ML estimates for known or invented materials (not calculations).

formula & space group & system & method & remark & result \\
\hline
monolayer BiOBr on NbC(100) & - & - & ML-r²SCAN+rVV10 & - & unrelaxed work of separation 0.45 J/m² \\
RuAl(110)–ML BiOBr interface & - & - & ML-r²SCAN+rVV10 with HSE06 band edges & this method failed a lab check & electron barrier -0.44 eV \\
Sb & R-3m & dilute Zn solute & ML-r²SCAN+rVV10 & - & heat of solution from its element 0.57 eV \\
AcH$_2$I & P-3m1 & $\mathrm{Te_{I}}$ & an ML model of the study of a defect (r²SCAN+rVV10, against HSE06's band edges) & further charges may be stable & defect's formation energy in mid-gap, under the growth that favours it 2.46 eV \\
Pd(001) deposited on Bi$_2$O$_3$(010) (bismite structure) & - & - & ML-r²SCAN+rVV10 with HSE06 band edges & - & electron barrier 1.64 eV \\
MnTi$_2$S$_6$ & P-3m1 & $\mathrm{Ge_{S}}$ & ML-hybrid DFT (HSE06) & further charges may be stable & transition level above valence band (0/-1) 0.43 eV \\
NiFr$_4$ & P2$_1$/c & - & ML-DFT (r2SCAN) & - & bulk modulus 8.0 GPa \\
78SiO$_2$–12.8B$_2$O$_3$–9.1Al$_2$O$_3$ glass (mol%) & - & - & ML-DFT (r2SCAN) & a learned potential made the glass & static dielectric constant 4.04 \\
amorphous Ni53La47 oxide & - & - & ML-r²SCAN+rVV10 & a learned potential made the glass & formation energy -2.70 eV/atom \\
Al$_{0.4375}$In$_{0.5625}$As/Al$_{0.375}$In$_{0.625}$P heterostructure, strained to InP (001) & - & - & ML-HSE06+SOC & this method failed a lab check & hole barrier from the first layer into the second 0.28 eV \\
In solute in Al at 850 K & - & - & ML-DFT (r2SCAN) & - & free energy of segregation to grain boundaries -0.49 eV \\
body-centered cubic V & - & dilute Co solute & ML-DFT (r2SCAN) & - & heat of solution from its element -0.39 eV \\